Estimates for ideal, clean interfaces

[surrogate r2SCAN+rVV10] Pt2Ge (10-10) on Hf5Te4 (100): work of interfacial separation = 2.09 J m⁻²
[surrogate r2SCAN+rVV10] Nb4N5 (100) on BaPd (010): work of interfacial separation = 1.59 J m⁻²
[surrogate r2SCAN+rVV10] WSi2 (110) on YGa2 (10-11): work of interfacial separation = 2.62 J m⁻²
[surrogate r2SCAN+rVV10] Co2FeGa (100) on Cr3Si (100): work of interfacial separation = 4.8 J m⁻²